cubic K3LaI6 (potassium lanthanum iodide) (#225); ML-estimated melting point; 819 kelvin

B2SO6; ML-estimated melting point; 609 kelvin

Ba6Y2Zr4O17; ML-estimated melting point; 2732 kelvin

Tb2Ga intermetallic; ML-estimated melting point; 1472 kelvin

Os2Si (osmium silicide); ML-estimated melting point; 2347 kelvin

Cs3ZnH5; ML-estimated melting point; 564 kelvin